Estimates, from a fitted model

Columns: ML-estimated c lattice parameter [ångströms]; ML-estimated energy of formation [eV/atom]; ML-estimated melting point [K]; ML-estimated maximum zone-centre phonon frequency [cm⁻¹]; ML-estimated total thermal conductivity [W/(m K)]
K2GeTeO6 (space group R-3) 14.5 -1.81 1500 775 3.6
CsLaO2 (space group R-3m) 18.9 -2.86 1900 407 1.9
MgRu3Si7 (space group R-3c) 10.3 -0.42 1700 466 9
ZrAs2H2O6 (space group P-3m1) 7.1 -1.87 860 1843 2.8
V2Ge0.74As0.26C (space group P63/mmc) 14.0 -0.53 2000 659 19
Li5ScO4 (space group P42/nmc) 6.7 -2.59 1700 657 7.2
Ti4InGe2As (space group P-6m2) 6.6 -0.67 1700 341 5.4
Sc6CoSb2 (space group P-62m) 3.39 -0.75 1700 260 3.6